Surrogate-model predictions

estimated HSE06 gives Na on the Ga site beside substitutional Ge on the Ga sublattice in hexagonal GaN (remark: shallow levels aren't counted) a E_C − ε(+1/0) of 2.96 eV.

surrogate HSE06 gives a complex of Al substituting for Ti and Cl at an O site in anatase TiO2 (remark: shallow levels aren't counted) a +7/+6 level, VBM-referenced of 0.38 eV.

ML-predicted HSE06 predicts that a complex of Ni in place of one In atom and Sc in place of one In atom in bixbyite In2O3 has a binding energy for Ni_In(+1) + Sc_In(0) → Ni_In–Sc_In(+1) of 0.1 eV.

ML-estimated HSE06 predicts that the Hf_In-P_In pair in zinc-blende InP has a binding energy with pair and constituents neutral of 0.27 eV.